Estimates for ideal, clean interfaces

Formula & Theory & Remark & Work of separation [J/m²] \\
\hline
D0a TaNi3(001)/AlB2-type ThNi2(10-11) & ML-r2SCAN+rVV10 & - & 3.68 \\
C15 ZrW2(111)/cubic LaMg(111) & ML-r2SCAN+rVV10 & - & 3.74 \\
Im-3m Na(110) on Fm-3m NbC(100) & ML-r2SCAN+rVV10 & - & 0.99 \\
hexagonal Nb3Te4(10-10)/monoclinic TaON(100) & ML-r2SCAN+rVV10 & this method failed a lab check: work of separation & 1.29 \\
tetragonal ZrO2(001)/orthorhombic ZnSiN2(010) & ML-r2SCAN+rVV10 & - & 3.13 \\
I4/mmm NbPd3(001) on I-4 ZnGa2Se4(100) & ML-r2SCAN+rVV10 & this method failed a lab check: work of separation & 2.09 \\
spinel MgIn2S4(100)/tetragonal Ba2OTe(001) & ML-r2SCAN+rVV10 & - & 0.57 \\
α-Ga(100)/hexagonal Ti(10-10) & ML-r2SCAN+rVV10 & - & 3.2 \\
tetragonal CoPt(100)/orthorhombic BaPd(111) & ML-r2SCAN+rVV10 & - & 2.6 \\
TiSi2(010) [Fddd]/orthorhombic FeSe2(001) & ML-r2SCAN+rVV10 & this method failed a lab check: work of separation & 2.36 \\
cubic ScPd3(111)/1:2 ordered perovskite Ba3MgNb2O9(0001) & ML-r2SCAN+rVV10 & this method failed a lab check: work of separation & 1.86 \\
CsCl-type SmRh(100)/cubic BaSnO3(110) & ML-r2SCAN+rVV10 & this method failed a lab check: work of separation & 3.05 \\
Pm-3n V3Sn(100) on Cmcm CaAg(010) & ML-r2SCAN+rVV10 & - & 1.94 \\
P6/mmm LaCu2(0001) on Fddd TiGe2(010) & ML-r2SCAN+rVV10 & - & 2.52 \\
Pm-3m FeNi3(110) on Pmmn RuB2(110) & ML-r2SCAN+rVV10 & - & 3.92 \\
delafossite PtCoO2(11-20)/hexagonal Hf3Al3C5(0001) & ML-r2SCAN+rVV10 & - & 3.51 \\
cubic YPt3(100)/tetragonal AlGaAs2(001) [zincblende (100)] & ML-r2SCAN+rVV10 & this method failed a lab check: work of separation & 2.5 \\
hexagonal Hf3Al3C5(0001)/orthorhombic MgGeN2(010) & ML-r2SCAN+rVV10 & this method failed a lab check: work of separation & 2.82 \\
hexagonal YB2(10-10)/TaN(10-10) [P-62m] & ML-r2SCAN+rVV10 & - & 4.24 \\
orthorhombic V2B3(010)/orthorhombic PtSi(100) & ML-r2SCAN+rVV10 & - & 4.09 \\
CaWO4(001)–Pt3Sn(111) interface & ML-r2SCAN+rVV10 & this method failed a lab check: a work of adhesion's change between two substrates & 0.49 \\
cubic Pd3Sn(111)/cubic Mo3Ga(100) & ML-r2SCAN+rVV10 & - & 3.58 \\
rhombohedral Sr2NBr(10-14)/monoclinic YTaO4(010) & ML-r2SCAN+rVV10 & - & 0.65 \\
P-421m BaSe3(101) on Fm-3m Na2Se(111) & ML-r2SCAN+rVV10 & - & 0.36 \\
R-3m PtCoO2(0001) on Pm-3m Ni3Si(111) & ML-r2SCAN+rVV10 & - & 5.43 \\
413 MAX phase AlTi4N3(0001)/cubic BaNbO3(111) & ML-r2SCAN+rVV10 & - & 2.89 \\
orthorhombic TiSi(001)/TiSi2(010) [Fddd] & ML-r2SCAN+rVV10 & - & 2.48 \\
Cmce CoGe2(201) on Cmcm Y3Ge4(001) & ML-r2SCAN+rVV10 & - & 2.21 \\
MoN(10−11)–TiAl(101) interface & ML-r2SCAN+rVV10 & this method has passed no lab check, and failed one on pairs that react & 3.92 \\
Ti-terminated Ti2AlN(0001)–Y(0001) interface & ML-r2SCAN+rVV10 & this method has passed no lab check, and failed one on pairs that react & 3.31 \\
hexagonal Ru(10-10)/tetragonal Pd4Se(100) & ML-r2SCAN+rVV10 & - & 4.2 \\
NiAs-type RhTe(10-10)/orthorhombic BaAu2P4(001) & ML-r2SCAN+rVV10 & this method failed a lab check: work of separation & 0.87 \\